Within ML-r²SCAN with HSE06 band edges, the ZnO(0001)/Mg2La interface (remark: this method failed a lab check) is found to have an n-type Schottky barrier of -0.18 eV.
LaZn on InGaAs2(001) was studied in ML-r2SCAN, where its interfacial energy γ equals -1.96 J/m^2.